These calculated values have been blurred a little, so none is exact

approximate r2SCAN gives Si migration by the vacancy mechanism in HfO2 (space group Pca21) (polar orthorhombic, on Hf's site, paired with a vacancy of Hf, charge -4) a barrier to migration in the [1 0 0] direction of 3.27 eV.
approximate HSE06 predicts that the Zn–H complex (Zn_Ga–H_i) in wurtzite gallium nitride (space group P6_3mc, no. 186) has an association energy for Zn_Ga¹⁻ + H_i¹⁺ ⇌ (Zn_Ga-H_i)⁰ (energy released on pairing) of 0.96 eV.
approximate HSE06 predicts that the vacancy–O complex (V_Si–O_i) in diamond cubic silicon has an association energy for V_Si¹⁺ + O_i⁰ ⇌ (V_Si-O_i)¹⁺ (energy released on pairing) of 1.64 eV.
approximate HSE06 gives C on Si's site next to interstitial N in 4H-SiC (space group P63mc) (remark: C_Si–N_i(0) can rearrange into a lower defect; C_Si–N_i(-1) can rearrange into a lower defect; C_Si–N_i can rearrange into a lower defect) a (0/1-) charge transition level above the VBM of 1.98 eV.
approximate HSE06 predicts that a vacancy of O next to interstitial H in monoclinic ZrO2 (space group P21/c) has an association energy for V_O²⁺ + H_i¹⁺ ⇌ (V_O-H_i)³⁺ (energy released on pairing) of 0.03 eV.